trigonal MgAl2C2(0001) covered by hexagonal vanadium aluminum carbide (0001)
functional: ML-r2SCAN+rVV10
dipole-induced potential shift at the interface: 1.84 eV

Co3H12Mo2O12Te14 [P-1, triclinic]
functional: ML-r2SCAN+rVV10
vibrational contribution to the free energy at 600 K: -36 meV per atom

BaYCl5 [Pbcm], (010) surface, from the bulk band edges
functional: ML-r2SCAN
EA: 2.57 eV

Zn(0001) on RuO2(101) (rutile structure)
functional: ML-r2SCAN+rVV10
interfacial separation: 1.76 angstrom

Ca2YBO [P4/mmm]
functional: ML-r2SCAN
intensity reflection coefficient at 650 nm: 39.9 %

In0.375Ga0.625As0.8125Sb0.1875/In0.0625Al0.9375As0.625Sb0.375 interface, coherently strained to (001)-oriented GaAs
functional: ML-HSE06 with spin–orbit coupling
estimated band gap of In0.0625Al0.9375As0.625Sb0.375: 1.20 eV

InPd3Ru9Si3 [P-4m2, tetragonal]
functional: ML-r2SCAN
intensity reflection coefficient at 550 nm: 64.8 %

CsSm(SO3)Cl2 [P21/c]
functional: ML-r2SCAN
bulk modulus under hydrostatic loading: 23 GPa

Sr2Pd2In3 [Cmcm]
functional: ML-r2SCAN
max. plasma freq.: 3.84 eV

zeta′-Au5Sn
functional: ML-r2SCAN
product of resistivity and electron mean free path along the most favourable axis: 11.6 ×10⁻¹⁶ Ω m²

Br2CeSSe [P-1, triclinic]
functional: ML-HSE06
estimated band gap with SOC: 1.59 eV

B2CaGeO6 [R-3, rhombohedral]
functional: ML-r2SCAN
linear birefringence: 0.120

CdLi2Mg7O24P6 [I-42d, tetragonal]
functional: ML-r2SCAN
electron eff. mass (ab plane): 0.54 m_0

mercury(II) selenide (HgSe) [R-3m, rhombohedral]
functional: ML-r2SCAN+rVV10 shifted to the HSE06 gap
optical constant n at 589 nm: 3.36

AlNiSnZn [Cmc21, orthorhombic]
functional: ML-r2SCAN
smallest intraband plasma frequency: 4.01 eV

Ba4O12Ta3V [Im-3m, cubic]
functional: ML-r2SCAN+U
C11: 309 GPa

C16H13GaO2Se [P-1]
functional: ML-HSE06
estimated min. direct gap: 3.48 eV

Cu18Na3Ni2S2Se12 [R-3m, rhombohedral]
functional: ML-r2SCAN
Ranganathan–Ostoja-Starzewski anisotropy index: 0.95

AcLaO2S [C2/m, monoclinic]
functional: ML-r2SCAN
estimated direct band gap with SOC: 3.49 eV

CaZn3(CO3)4 [R32], (0001) surface, from the bulk band edges
functional: ML-r2SCAN
EA: 1.85 eV

CrSbSe4 [P2/m]
functional: ML-r2SCAN+rVV10
max. atomic moment: 2.83 μ_B

cubic MgPd(100) on top of tetragonal InGaP2(112) [zincblende (110)]
functional: ML-r2SCAN+rVV10 with HSE06 band edges
remark: this method failed a lab check
hole injection barrier: 0.90 eV

CeAg4Sn2OF10 [I4/mmm]
functional: ML-r2SCAN
bulk modulus under hydrostatic loading: 54 GPa

gallium(III) phosphite (Ga2(HPO3)3) [P63/m, hexagonal]
functional: ML-r2SCAN shifted to the HSE06 gap
optical constant n at 589 nm: 1.62